CaMgBe2Te4 in I-42d, No. 122
functional: ML-r²SCAN
static dielectric constant κ: 9.4

scheelite-type CaSeO4, point defect H_i
functional: ML-r2SCAN with HSE06 band edges
remark: further charges may be stable
E(0/-1) - E_VBM: 3.32 eV

Rh2O3(II)-type Ga2O3, point defect O_i
functional: ML-r2SCAN with HSE06 band edges
remark: further charges may be stable
E(+1/0) - E_VBM: 1.43 eV

monoclinic NbSe3(001)/tetragonal AgGaS2(101) interface
functional: ML-r2SCAN+rVV10 with HSE06 band edges
remark: this method failed a lab check
n-type Schottky barrier height: 1.26 eV

a-Be0.9Zr0.1O1.1/InP heterojunction
functional: ML-r2SCAN with hybrid band edges
remark: a learned potential made the glass; this method failed a lab check
ΔE_c (Be0.9Zr0.1O1.1 relative to InP): 3.51 eV

Y2Au3Al in Cm, No. 8
functional: ML-r²SCAN
estimated E_gap: 0.00 eV

Ni(100)/monolayer ZrSe3 contact
functional: ML-r2SCAN+rVV10 with HSE06 band edges
remark: this method failed a lab check
n-type Schottky barrier height: 0.17 eV

Y24CuNi15Ge3 in I4/mcm, No. 140
functional: ML-r²SCAN
estimated E_gap: 0.00 eV